Estimates, from a fitted model

Columns: ML-estimated atomic volume Ω [Å^3]; ML-estimated highest optical mode frequency [cm⁻¹]; ML-estimated bulk modulus K [GPa]
Ca$_{2}$Cd$_{0.97}$Zn$_{0.03}$P$_{2}$ | 24, 300, 55
C$_{5}$FeH$_{4}$NO$_{3}$P | 11.9, 3300, 21.4
C$_{8}$F$_{5}$K$_{9}$Mg$_{6}$O$_{24}$ (space group Pmn2$_{1}$) | 12.9, 1500, 54
CsO$_{12}$P$_{3}$Se$_{2}$ | 14.7, 1200, 31.3
CrH17N4I2O3 | 11.3, 3300, 16.3
C$_{8}$ClF$_{8}$NO$_{2}$ | 13.2, 2000, 8.3
CdHoKTe$_{3}$ (space group Cmcm) | 34, 170, 22.2
Ba3GdS4Br (space group Pnma) | 29, 300, 44.2
AgNdS$_{8}$W$_{2}$ | 22, 460, 49.3
CdGeS$_{6}$Sc$_{2}$ | 22, 420, 55
O$_{6}$Rb$_{2}$SSn | 15.5, 1100, 50
LuMn$_{2}$O$_{6}$Zn | 10.5, 680, 189
Ti2Ge | 16.2, 350, 134
NbCuC$_{0.1}$N$_{1.9}$ | 12.1, 910, 188
GdSiFe2C | 13.7, 670, 147
F$_{15}$Li$_{2}$Rb$_{4}$Y$_{3}$ | 16.2, 530, 39.2
SbZr | 24, 230, 95
Pd$_{2}$Se | 16.4, 240, 131
Gd$_{0.99}$Eu$_{0.01}$N | 15.5, 320, 166
NaO$_{9}$SrV$_{3}$ | 14.5, 980, 48.7
AlCoY (space group Pnma) | 18.2, 310, 87
Be$_{2}$Ge$_{2}$Sr | 17.4, 500, 70
Cl$_{3}$H$_{2}$IV$_{6}$ | 15.7, 1100, 52
Hg$_{4}$Nb$_{2}$O$_{9}$ | 14.3, 830, 79
Ni$_{7}$W$_{6}$ | 13.1, 280, 272
C$_{6}$ClF$_{3}$O$_{3}$S$_{4}$ | 16.3, 2000, 9.1
LiEu2Sn3 | 28, 220, 36.0
AlC$_{4}$InO$_{11}$ | 14.1, 1800, 35.2
TeH$_{14}$C$_{12}$ | 10.1, 3300, 9.7
BiO$_{5}$PZn | 12.9, 1100, 75
As$_{9}$LaRb$_{6}$Si$_{3}$Zn$_{3}$ | 29, 440, 28.9
Mg2Ge0.68Si0.32 | 22, 280, 54